Properties predicted by machine learning for possibly hypothetical materials (not first-principles results).

ML-r2SCAN+rVV10 and r2SCAN run on Sr3PbSe4 (#123) finished: wavenumber of the most intense infrared band = 77 1/cm